Machine-learning estimates, not calculations

{"formula": "wurtzite AlN", "sg": "P63mc", "case": "Fe on Al's site next to Se on N's site", "xc": "estimated HSE06 hybrid DFT", "binding energy (positive if they attract) (Fe_Al(-1) + Se_N(0) → Fe_Al–Se_N(-1)) [eV]": 1.06}
{"formula": "m-hafnia", "case": "Li_i-F_O", "xc": "ML-predicted HSE06 hybrid DFT", "remark": "shallow levels aren't counted", "transition level above valence band (+2/0) [eV]": 5.02}
{"formula": "ceria (CeO2)", "sg": "Fm-3m", "case": "interstitial Cr next to interstitial Cu", "xc": "surrogate HSE06 hybrid DFT", "binding energy (positive if they attract) (Cr_i(0) + Cu_i(0) → Cr_i–Cu_i(0)) [eV]": 0.8}
{"formula": "alpha-aluminum oxide", "case": "As_O-As_O", "xc": "ML-estimated HSE06 hybrid DFT", "binding energy (positive if they attract) (As_O(0) + As_O(+1) → As_O–As_O(+1)) [eV]": 2.71}
{"formula": "diamond cubic silicon", "case": "Cr_i-S_Si", "xc": "estimated HSE06 hybrid DFT", "binding energy (positive if they attract) (S_Si(0) + Cr_i(0) → S_Si–Cr_i(0)) [eV]": 1.4}
{"formula": "C", "sg": "Fd-3m", "case": "N on C's site next to interstitial F", "xc": "ML-predicted HSE06 hybrid DFT", "remark": "shallow levels aren't counted", "transition level above valence band (-1/-2) [eV]": 5.21}
{"formula": "4H-silicon carbide", "sg": "P63mc, No. 186", "case": "V_C-In_Si", "xc": "surrogate HSE06 hybrid DFT", "binding energy (positive if they attract) (In_Si(-1) + v_C(+2) → In_Si–v_C(+1)) [eV]": 2.55}
{"formula": "HfZrO4 (HZO)", "sg": "Pc, No. 7", "case": "V_Hf-Zn_Hf, an ordered alloy", "xc": "surrogate HSE06 hybrid DFT", "remark": "shallow levels aren't counted", "transition level above valence band (-4/-6) [eV]": 2.35}
{"formula": "alpha-tin monoxide", "case": "K_Sn-Al_Sn", "xc": "ML-predicted HSE06 hybrid DFT", "remark": "shallow levels aren't counted", "transition level above valence band (0/-2) [eV]": 0.56}
{"formula": "HfSiO4", "sg": "I41/amd", "case": "Y on Hf's site next to interstitial Cl", "xc": "estimated HSE06 hybrid DFT", "remark": "shallow levels aren't counted", "transition level above valence band (0/-1) [eV]": 3.69}
{"formula": "zinc-blende gallium arsenide", "case": "Mo_Ga-La_Ga", "xc": "surrogate HSE06 hybrid DFT", "binding energy (positive if they attract) (Fermi level at the conduction band's bottom) [eV]": 0.13}
{"formula": "zinc-blende cadmium telluride", "case": "Cu_i-V_Te", "xc": "ML-predicted HSE06 hybrid DFT", "remark": "shallow levels aren't counted", "transition level above valence band (+3/+1) [eV]": 0.6}
{"formula": "α-calcium fluoride", "case": "Zr_Ca-Na_Ca", "xc": "surrogate HSE06 hybrid DFT", "binding energy (positive if they attract) (Na_Ca(-1) + Zr_Ca(+1) → Na_Ca–Zr_Ca(0)) [eV]": 0.51}
{"formula": "c-indium(III) oxide", "case": "Zn_In-Nb_In", "xc": "estimated HSE06 hybrid DFT", "remark": "shallow levels aren't counted", "transition level above valence band (+2/+1) [eV]": 0.19}
{"formula": "wurtzite gallium nitride", "sg": "P63mc, No. 186", "case": "F_N-C_N", "xc": "ML-predicted HSE06 hybrid DFT", "binding energy (positive if they attract) (C_N(-1) + F_N(0) → C_N–F_N(-1)) [eV]": 0.42}
{"formula": "α-quartz silica", "case": "F_i-Sr_Si", "xc": "estimated HSE06 hybrid DFT", "remark": "shallow levels aren't counted", "transition level above valence band (+1/0) [eV]": 1.72}